| crystal | space group | theory | result |
|---|---|---|---|
| Ga$_2$Ra$_4$P$_4$Se$_4$S$_5$ | #9 | ML-HSE06 hybrid DFT | electronic permittivity 5.29 |
| Ag$_2$SrGeO$_4$ | #23 | ML-HSE06 hybrid DFT | electronic permittivity 3.97 |
| H$_2$Ta$_4$O$_{11}$ | #167 | ML-HSE06 hybrid DFT | electronic permittivity 4.42 |
| LiBaF3 | Pm-3m | ML-r2SCAN meta-GGA | electronic permittivity by r2SCAN 2.47 |
| zirconium nickel bismuth oxide Zr$_2$Ni$_2$Bi$_2$O$_9$ | #2 | ML-r2SCAN meta-GGA | electronic permittivity 5.31 |
| PrNaGeO$_4$ | #1 | ML-r2SCAN meta-GGA | electronic permittivity 3.29 |
| ordered Sr$_{0.5}$Ca$_{0.5}$S | #166 | ML-HSE06 hybrid DFT | electronic permittivity 4.33 |
| Cs$_3$BS$_3$ | #14 | ML-r²SCAN and r²SCAN+rVV10 | electronic permittivity 3.41 |
| lanthanum bismuth oxide LaBiO$_3$ | #148 | ML-HSE06, on the structure from r²SCAN | electronic permittivity in HSE06 4.49 |
| lithium metatitanate | #1 | ML-HSE06 hybrid DFT | electronic permittivity 4.05 |
| TiVP$_2$O$_8$ | #1 | ML-r²SCAN+U and HSE06 | electronic permittivity 3.66 |
| hafnium magnesium indium fluoride Hf$_3$Mg$_3$In$_2$F$_{24}$ | #148 | ML-r2SCAN meta-GGA | electronic permittivity by r2SCAN 2.10 |